Predictions of a model fitted to DFT

Formula & Symmetry & Method & Largest longitudinal e [C/m²] \\
\hline
Zn$_2$Si$_{24}$C & P-4n2, #118 & ML-DFT-r2SCAN & 0.1 \\
SnBiBTe$_4$ & P2$_1$, #4 & ML-r²SCAN+rVV10 and r²SCAN & 0.4 \\
KMnCO$_3$F & P-6c2, #188 & ML-r²SCAN+U and HSE06 & 0.1 \\
VCu$_3$S$_4$ & P-43m, #215 & ML-r²SCAN+U+rVV10 and HSE06 & 0.1 \\
GaLaO$_2$S & P4mm, #99 & ML-DFT-r2SCAN & 0.8 \\
IrZrLiGe & F-43m, #216 & ML-DFT-r2SCAN & 0.5 \\
Ga$_4$ZnP$_4$S & R3m, #160 & ML-r²SCAN+rVV10 and r²SCAN & 0.1 \\
CeGeBO$_5$ & P3$_1$, #144 & ML-r²SCAN+U and HSE06 & 0.2 \\
BeS & P6$_4$22, #181 & ML-r²SCAN+rVV10 and r²SCAN & 0.1 \\
DyCsSiS$_4$ & P2$_1$2$_1$2$_1$, #19 & ML-r²SCAN+rVV10 and r²SCAN & 0.0 \\
BeMgTe$_2$ & Pna2$_1$, #33 & ML-DFT-r2SCAN & 0.1 \\
HgZnS2 & I-42d & ML-DFT-r2SCAN & 0.5 \\
KH$_2$AsO$_4$ & P2$_1$, #4 & ML-DFT-r2SCAN & 0.3 \\
ZrMo2O8 & Pmn21 & ML-DFT-r2SCAN & 0.5 \\
CuCdAlS3 & Cm & ML-DFT-r2SCAN & 0.3 \\
RuCeBO$_5$ & C2, #5 & ML-r²SCAN+U and HSE06 & 1.3 \\